Task: estimate the ML-DFT (r2SCAN) result for Zr5Mn8Fe6Co3Pd4 (Cmmm, no. 65).
Answer: ΔH_f -0.23 eV/atom

Task: estimate the ML-HSE06 + SOC result for the ZnSe/Ge0.90625Sn0.09375 interface, strained to GaAs (001) (remark: this method failed a lab check).
Answer: conduction band step from ZnSe to Ge0.90625Sn0.09375 -0.17 eV

Q: What does ML-r2SCAN+rVV10 give for Zn6P3N (P42/nmc, no. 137)?
A: The predicted energy band gap is 0.28 eV.

Task: estimate the ML-r2SCAN+rVV10 with HSE06 band edges result for Tl(0001) on ScPO4(100) (zircon structure).
Answer: electron barrier height 1.56 eV

Task: estimate the ML-r2SCAN with HSE06 band edges result for a phosphorus-for-germanium substitution in Y2Ge2O7 (Fd-3m, no. 227) (in the growth limit that most favours this defect) (remark: further charges may be stable).
Answer: formation energy (E_F = E_g/2) 0.51 eV

Task: estimate the ML-hybrid DFT (HSE06) result for a molybdenum-for-tantalum substitution in argyrodite-type Ag7TaS6 (Pc, no. 7) (remark: further charges may be stable).
Answer: (0/-) thermodynamic transition level above the valence band edge 1.48 eV

Q: What does ML-DFT (r2SCAN) give for Ba2Cu2Te3 (C2/m, no. 12)?
A: The r2SCAN electronic dielectric constant is 8.2.

Task: estimate the ML-r2SCAN+rVV10 with HSE06 band edges result for an arsenic-for-selenium substitution in CdGa4S4Se (R3m, no. 160) (in the growth limit that most favours this defect) (remark: further charges may be stable).
Answer: formation energy (E_F = E_g/2) 0.63 eV

Task: estimate the ML-DFT (r2SCAN) result for the (101) facet of CaCu2Ga2 (I4/mmm, no. 139).
Answer: electron work function 3.06 eV

Q: What does ML-DFT (r2SCAN) give for the (101) facet of Pr2Ti3O9 (Pnma, no. 62) (remark: 4f levels left out)?
A: The ionization potential is 6.29 eV.

Q: What does ML-HSE06 + SOC give for the In0.9375Ga0.0625P/CdS interface, strained to InP (001) (remark: this method failed a lab check)?
A: The valence band step from CdS to In0.9375Ga0.0625P is 0.89 eV.

Task: estimate the ML-DFT (r2SCAN) result for Mg3GaIrO7 (Cm, no. 8).
Answer: incompressibility 156 GPa

Q: What does ML-hybrid DFT (HSE06) give for melt-quenched amorphous As0.4Ge0.35Te0.14Si0.11 (remark: a learned potential made the glass)?
A: The predicted electronic band gap ignoring tail states is 1.49 eV.

Task: estimate the ML-r2SCAN+rVV10 with HSE06 band edges result for Ru(0001) on top of Ga2O3(010) (β-gallia structure).
Answer: electron barrier height 1.14 eV

Task: estimate the ML-r2SCAN+rVV10 result for W2MoCl6 (Cmce).
Answer: CBM effective mass 4.7 m_0

Q: What does ML-r2SCAN with HSE06 band edges give for the Si(001)–ScCo interface (remark: this method failed a lab check)?
A: The electron barrier height is 0.17 eV.

Q: What does ML-r2SCAN+U give for the manganese–germanium anti-site defect pair in SrMnGe2O6 (C2/c, no. 15) (charge: 0)?
A: The defect formation energy E_form of a closely spaced antisite pair is 1.82 eV.

Q: What does ML-DFT (r2SCAN) give for the InAlP2(110)–YRh2 interface?
A: The interface energy is -0.09 J/m².

Q: What does ML-hybrid DFT (HSE06) give for amorphous Si78Al22 oxynitride with 13% N (remark: a learned potential made the glass)?
A: The predicted bandgap with tail states is 5.17 eV.

Task: estimate the ML-DFT (r2SCAN) result for RhTaO4 (Pnc2) (at 300 K).
Answer: κ_L (isotopically pure) 16.3 W/(m·K)

Q: What does ML-r2SCAN+D4 give for ZrSnTe4 (Cmc21)?
A: The shear elastic modulus is 15.7 GPa.

Q: What does ML-r2SCAN+rVV10 give for melt-quenched amorphous In0.59Ag0.22Te0.19 (remark: a learned potential made the glass)?
A: The Young modulus is 39.8 GPa.

Q: What does ML-DFT (r2SCAN) give for the (001) facet of FeMn6Ga3 (P21/m, no. 11)?
A: The electron work function is 4.17 eV.

Q: What does ML-DFT (r2SCAN) give for DyCu3Ga2 (R3, no. 146)?
A: The shear elastic modulus is 52 GPa.